potassium tetrabromogallate (#62); ML-HSE06; high-frequency dielectric constant: 2.86
CaLaCoNbO6 (#7); ML-r²SCAN; electronic part of the relative permittivity at the r²SCAN level: 5.16
Ta2V2In2CoO13 (#13); ML-r²SCAN; electronic part of the relative permittivity at the r²SCAN level: 6.20
CuO3 (#44); ML-HSE06; high-frequency dielectric constant: 4.79
FeGe(BO3)2 (P-1); ML-HSE06; high-frequency dielectric constant: 3.36
CuPO3F·2H2O (#14); ML-PBEsol+U; high-frequency dielectric constant: 2.80
RbGaS3 (#14); ML-HSE06; high-frequency dielectric constant: 3.74
C19H13ClN2 (#2); ML-r2SCAN and r2SCAN+rVV10; high-frequency dielectric constant: 3.29
BaSnV2O8 (#12); ML-r²SCAN; high-frequency dielectric constant: 3.38
K2Tl3In3Fe2O10 (#6); ML-r²SCAN; electronic part of the relative permittivity at the r²SCAN level: 5.15
Cu2B2O3I2 (C2); ML-r2SCANh; high-frequency dielectric constant: 3.68
Rb2Hf3OF12 (#166); ML-r²SCAN; high-frequency dielectric constant: 2.46
Tl2WO6 (Pbca); ML-HSE06; high-frequency dielectric constant: 5.56
Hg4Te2PClF8 (#41); ML-r²SCAN; electronic part of the relative permittivity at the r²SCAN level: 4.45
MnTiF5·2H2O (Imma); ML-r2SCAN+U and HSE06; high-frequency dielectric constant: 2.33
ScAsSe2S2 (P-1); ML-r2SCAN and r2SCAN+rVV10; high-frequency dielectric constant: 6.78